Predictions of a model fitted to DFT for possibly hypothetical materials (not simulated directly):

Task: estimate the ML-r2SCAN meta-GGA result for the a-HfO2–SbTa interface, interfacial oxygen 2 nm⁻² (remark: a learned potential made the glass; this method failed a lab check).
Answer: effective work function 4.7 eV